Compound; Symmetry; Case; Functional; Remark; Result
HfV2Co; R-3m; -; ML-r2SCAN meta-GGA; -; bulk resistivity at room temperature 49 μΩ-cm
Hf4ZrH2C2O14; C2/c; -; ML-HSE06 hybrid DFT; -; high-frequency dielectric constant 3.78
GdB2/6H-SiC(0001) Schottky junction; -; -; ML-r2SCAN meta-GGA; -; interface energy per unit area 1.54 J m⁻²
F-43m BP(110) on P63/mmc AgAlO2(11-20); -; -; ML-r²SCAN+rVV10 with HSE06 band edges; -; valence band discontinuity ΔE_v (positive if higher in the film) 1.52 eV
YScZrPbB3N; P-6m2; -; ML-r2SCAN meta-GGA; -; formation enthalpy -1.05 eV atom⁻¹
HfNb on amorphous SiO2; -; -; ML-r2SCAN meta-GGA; "a learned potential made the glass; this method failed a lab check"; effective work function of the metal on the dielectric 3.78 eV
a-As0.22Sb0.19Se0.59; -; -; ML-r2SCAN meta-GGA; a learned potential made the glass; static dielectric constant 17.6
stack of two FeBr2 monolayers; -; -; ML-r²SCAN+rVV10; this method failed a lab check; work of adhesion 0.214 J m⁻²
ordered CaSb0.5As0.5; Cmcm; (111)-oriented surface; ML-r2SCAN meta-GGA; -; WF 3.74 eV
amorphous SiO2/HfO2 with an oxide layer of 75% Gd and 25% Te; -; -; ML-r2SCAN meta-GGA; "a learned potential made the glass; this method failed a lab check; the HfO2 is largely crystalline"; ΔV_T -0.466 V
W2Be3Si; P63/mmc; W–Si antisite pair, charge: 0; ML-r2SCAN meta-GGA; -; defect formation energy E_form of a closely spaced antisite pair 3.01 eV
a-Nb0.77Sc0.23O2.27; -; -; ML-r²SCAN+rVV10; a learned potential made the glass; formation energy -3.04 eV atom⁻¹
Cr(110) on Mo-ended Mo2B(001) (CuAl2 structure); -; -; ML-r²SCAN+rVV10; this method failed a lab check; interfacial work of separation 4.88 J m⁻²
a-Ge0.31Sb0.65Se0.04; -; -; ML-r²SCAN with HSE06's shift; "a learned potential made the glass; this method failed a lab check"; estimated band gap energy by the Tauc method 0.27 eV
a-SiMgOxNy (Si:Mg = 57:43, O:N = 90:10); -; -; ML-r²SCAN with HSE06's shift; "a learned potential made the glass; this method failed a lab check"; estimated band gap energy by the Tauc method 5.66 eV
MgAu2HfSe4; P2/m; -; ML-HSE06 hybrid DFT; -; formation enthalpy -0.92 eV atom⁻¹